# Surrogate-model predictions (not calculations)

compound	theory	remark	work of separation [J/m²]
lanthanum oxyfluoride (101)/LaMg2 (100) junction	ML-r2SCAN+rVV10	this method failed a lab check	1.0
sodium chloride (110)/PdCoO2 (01-12) junction	ML-r2SCAN+rVV10	this method failed a lab check	0.6
I4/mmm In(001) on P4mm PbTiO3(100)	ML-r2SCAN+rVV10	this method failed a lab check	0.6
LuMg (100)/Zr5Si3 (10-11) junction	ML-r2SCAN+rVV10	this method failed a lab check	2.8
tungsten carbide (10-10)/niobium arsenide (001) junction	ML-r2SCAN+rVV10	this method failed a lab check	5.2
R-3m CuRhO2(10-11) on I4/mmm Cs2HgO2(001)	ML-r2SCAN+rVV10	this method failed a lab check	0.7
copper tantalum selenide (110)/lithium fluoride (100) junction	ML-r2SCAN+rVV10	this method failed a lab check	0.3
scandium tantalate (110)/PdCu3 (111) junction	ML-r2SCAN+rVV10	this method failed a lab check	1.2
Cmcm YGe3(010) on I41md TaP(103)	ML-r2SCAN+rVV10	this method failed a lab check	2.4
Pnma CaTiO3(010) on F-43m BP(100)	ML-r2SCAN+rVV10	this method failed a lab check	2.1
P63/mmc BaNiO3(10-10) on Pnnm Ti2Se(100)	ML-r2SCAN+rVV10	this method failed a lab check	3.4
sodium pentasulfide (110)/trigonal silica (10-10) junction	ML-r2SCAN+rVV10	this method failed a lab check	1.0
lanthanum oxyfluoride (100)/rhombohedral alumina (0001) junction	ML-r2SCAN+rVV10	this method failed a lab check	2.0
zirconium triselenide (001)/tetragonal zirconia (100) junction	ML-r2SCAN+rVV10	this method failed a lab check	0.5
TiRe (100)/barium zirconate (100) junction	ML-r2SCAN+rVV10	this method failed a lab check	3.0
Fm-3m Ir2P(110) on P6/mmm ZrB2(0001), fit 3	ML-r2SCAN+rVV10	this method failed a lab check	5.2
Pm-3m SrTl(111) on R-3m RbNdSe2(0001)	ML-r2SCAN+rVV10	this method failed a lab check	0.3
Fm-3m MgS(100) on F-43m InP(100), fit 4	ML-r2SCAN+rVV10	this method failed a lab check	0.6
P63/mmc Al5C3N(0001) on Cmcm Zr3AlN(001)	ML-r2SCAN+rVV10	this method failed a lab check	1.9
zinc silicon arsenide (100)/tantalum(V) nitride (001) junction	ML-r2SCAN+rVV10	this method failed a lab check	1.1
AuSn4 (010)/bismuth oxyfluoride (001) junction	ML-r2SCAN+rVV10	this method failed a lab check	0.4
orthorhombic barium titanate (010)/sodium chloride (110) junction, fit 3	ML-r2SCAN+rVV10	this method failed a lab check	0.9
lutetium nitride (100)/scandium nitride (100) junction	ML-r2SCAN+rVV10	this method failed a lab check	1.0
niobium-tin (100)/silver aluminum sulfide (110) junction	ML-r2SCAN+rVV10	this method failed a lab check	2.2